Rough figures, taken from calculations and perturbed at random

When interstitial W atoms in charge state +4 in TiO2 (I41/amd) (anatase) is calculated with approximate HSE06, the migration barrier (in all three dimensions) is 1.96 eV.
When Be migration by the vacancy mechanism in CaF2 (Fm-3m) (fluorite-type, on Ca's site, paired with a vacancy of Ca, charge -2) is calculated with approximate HSE06, the activation energy for migration (in all three dimensions) is 1.44 eV.
We ran approximate r2SCAN on migration of interstitial antimony in Sc2O3 (Ia-3) (bixbyite, charge +5) (remark: r2SCAN's barrier changed by +0.54 eV from the smaller supercell to the larger, so it may not be converged in the cell's size) and found that its diffusion barrier (in all three dimensions) is 2.8 eV.